Machine-learning estimates, not calculations

Within ML-estimated r2SCAN+rVV10, tetragonal BaNb4O6 (100) on top of tetragonal AgInS2 (110) (remark: this method failed a lab check: work of separation) is found to have a W_sep of 1.73 J m⁻².
P-3m1 Sm2O2S(01-11) on Pnma CuSbS2(100) was studied in ML-estimated r2SCAN+rVV10, where its W_sep equals 0.72 J m⁻².
Within ML-estimated r2SCAN+rVV10, β-Mn-type Mo3Al2C (110) on top of pyrite CuS2 (110) is found to have a W_sep of 3.15 J m⁻².
Within ML-estimated r2SCAN+rVV10, cubic RuSi (100) on top of monoclinic TiS3 (10-1) is found to have a W_sep of 1.56 J m⁻².
tetragonal WSi2 (001) on top of orthorhombic CaBr2 (110) was studied in ML-estimated r2SCAN+rVV10 (remark: this method failed a lab check: work of separation), where its W_sep equals 0.35 J m⁻².
Within ML-estimated r2SCAN+rVV10, pyrite-type PdSb2 (100) on top of cubic CoSi2 (111) is found to have a W_sep of 1.49 J m⁻².
B2 HoHg (111) on top of hexagonal AuSn (0001) was studied in ML-estimated r2SCAN+rVV10, where its W_sep equals 2.95 J m⁻².
Within ML-estimated r2SCAN+rVV10, orthorhombic ZrSi (001) on top of hexagonal GaN (11-20) (remark: this method failed a lab check: work of separation) is found to have a W_sep of 2.08 J m⁻².
orthorhombic GaO2H (100) on top of tetragonal Rb2CaH4 (001) was studied in ML-estimated r2SCAN+rVV10, where its W_sep equals 0.33 J m⁻².
Within ML-estimated r2SCAN+rVV10, C15 PrPt2 (110) on top of rhombohedral LaAlO3 (01-12) (remark: this method failed a lab check: work of separation) is found to have a W_sep of 2.11 J m⁻².
cubic PtSn2 (110) on top of monoclinic Pd7Se2 (001) was studied in ML-estimated r2SCAN+rVV10, where its W_sep equals 2.07 J m⁻².
face-centered cubic Pt (111) on top of tetragonal La2Pd2O5 (110) was studied in ML-estimated r2SCAN+rVV10 (remark: this method failed a lab check: work of separation), where its W_sep equals 1.95 J m⁻².
tetragonal Hf3Ge2 (111) on top of rhombohedral RbTmS2 (10-11) was studied in ML-estimated r2SCAN+rVV10 (remark: this method failed a lab check: work of separation), where its W_sep equals 1.7 J m⁻².
Within ML-estimated r2SCAN+rVV10, tetragonal W2B (101) on top of orthorhombic perovskite SrNbO3 (010) is found to have a W_sep of 3.5 J m⁻².
P-3m1 TiSe2(0001) on P6/mmm TaB2(0001) was studied in ML-estimated r2SCAN+rVV10, where its W_sep equals 2.05 J m⁻².
Nb2O5 (110) with a Ce (001) overlayer was studied in ML-estimated r2SCAN+rVV10 (remark: this method failed a lab check: a work of adhesion's change between two substrates), where its W_sep equals 3.05 J m⁻².
Within ML-estimated r2SCAN+rVV10, Pb(001) on BeO(10−10) (wurtzite structure) (remark: this method failed a lab check: a work of adhesion's change between two substrates) is found to have a W_sep of 0.37 J m⁻².
hexagonal LaCu2 (0001) on top of chalcopyrite-type CuPN2 (100) was studied in ML-estimated r2SCAN+rVV10 (remark: this method failed a lab check: work of separation), where its W_sep equals 3.81 J m⁻².
Within ML-estimated r2SCAN+rVV10, Fd-3m ZnGa2O4(111) on Cm InGa3N4(010) [wurtzite (11-20)] is found to have a W_sep of 2.12 J m⁻².
VSi-ended V3Si (001) with a Sb (0001) overlayer was studied in ML-estimated r2SCAN+rVV10 (remark: this method has passed no lab check, and failed one on pairs that react), where its W_sep equals 2.19 J m⁻².
Within ML-estimated r2SCAN+rVV10, P2/c ZnWO4(010) on Pnma PbCl2(001) is found to have a W_sep of 0.4 J m⁻².
cubic Mg2Si (110) on top of cubic ZnSe2 (110) was studied in ML-estimated r2SCAN+rVV10, where its W_sep equals 1.64 J m⁻².
Within ML-estimated r2SCAN+rVV10, orthorhombic AlGaN2 (010) [wurtzite (10-10)] on top of wolframite-type ZnWO4 (010) is found to have a W_sep of 1.66 J m⁻².
fcc Cu (111) on top of orthorhombic La3TaO7 (110) was studied in ML-estimated r2SCAN+rVV10 (remark: this method failed a lab check: work of separation), where its W_sep equals 1.05 J m⁻².
Within ML-estimated r2SCAN+rVV10, rhombohedral RbLaO2 (0001) on top of hexagonal ZnS (10-10) is found to have a W_sep of 0.26 J m⁻².
Within ML-estimated r2SCAN+rVV10, rhombohedral Ti5Al2C3 (0001) on top of TiAl3-type NbGa3 (112) is found to have a W_sep of 3.91 J m⁻².
CdI2-type PdTe2 (0001) on top of monoclinic LaNbO4 (110) was studied in ML-estimated r2SCAN+rVV10 (remark: this method failed a lab check: work of separation), where its W_sep equals 0.46 J m⁻².
Within ML-estimated r2SCAN+rVV10, cubic SrF2 (110) on top of tetragonal InGaAs2 (100) [zincblende (110)] is found to have a W_sep of 0.69 J m⁻².
orthorhombic perovskite YScO3 (100) on top of cubic AlAs (110) was studied in ML-estimated r2SCAN+rVV10, where its W_sep equals 1.92 J m⁻².
orthorhombic InBr (010) on top of tetragonal BaTiO3 (100) was studied in ML-estimated r2SCAN+rVV10, where its W_sep equals 0.63 J m⁻².
cubic RuAl (110) on top of B1 ErAs (100) was studied in ML-estimated r2SCAN+rVV10, where its W_sep equals 2.37 J m⁻².
Within ML-estimated r2SCAN+rVV10, orthorhombic Ag2SeO4 (011) on top of orthorhombic SrN6 (011) is found to have a W_sep of 0.78 J m⁻².